K4US2(PS4)2 (P42/nmc) was studied in ML-r2SCAN, where its low-frequency dielectric constant equals 8.0.